Estimates from a network trained on simulations for real and hypothetical materials:

crystal & theory & remark & Young's modulus (Y) [GPa] \\
\hline
glassy Si:H (59 at.% H, density 1.769 g/cm³) & ML-r2SCAN+rVV10 & a learned potential made the glass & 42.0 \\